Machine-learning estimates, not calculations

We ran ML-r²SCAN+rVV10 on a film of Ni3Sn4(001) on Zn2SnO4(001) [spinel (100)] (remark: this method failed a lab check: work of separation) and found that its work of separation W_sep is 1.37 J m-2. When a film of LuNiSb(110) on NbRuSb(110) is calculated with ML-r²SCAN+rVV10, the work of separation W_sep is 3.71 J m-2. When a film of WB(112) on Co2Al9(001) is calculated with ML-r²SCAN+rVV10, the work of separation W_sep is 3.62 J m-2. We ran ML-r²SCAN+rVV10 on a film of Pd(100) on SnSb2Te4(0001) (remark: this method failed a lab check: work of separation) and found that its work of separation W_sep is 2.14 J m-2. We ran ML-r²SCAN+rVV10 on a film of HfH2(101) on MoSi2(001) and found that its work of separation W_sep is 2.6 J m-2. We ran ML-r²SCAN+rVV10 on Sr(111) on top of V-terminated V3Si(001) (A15 structure) (remark: this method has passed no lab check, and failed one on pairs that react) and found that its work of separation W_sep is 1.62 J m-2. When a film of AcH2(111) on ZrTe2(0001) is calculated with ML-r²SCAN+rVV10, the work of separation W_sep is 1.52 J m-2. When a film of Li3TaO4(001) on Ba3TiS5(001) is calculated with ML-r²SCAN+rVV10, the work of separation W_sep is 0.9 J m-2. We ran ML-r²SCAN+rVV10 on a film of NiAl(110) on Nb(110) and found that its work of separation W_sep is 3.93 J m-2. When a film of HfRu(100) on LaSF(001) is calculated with ML-r²SCAN+rVV10 (remark: this method failed a lab check: work of separation), the work of separation W_sep is 2.08 J m-2. We ran ML-r²SCAN+rVV10 on a film of MnTe(10-10) on AgCuS(001) and found that its work of separation W_sep is 1.09 J m-2. We ran ML-r²SCAN+rVV10 on Rh(001) on Ta-ended TaN(10−11) (tungsten carbide structure) (remark: this method has passed no lab check, and failed one on pairs that react) and found that its work of separation W_sep is 5.37 J m-2.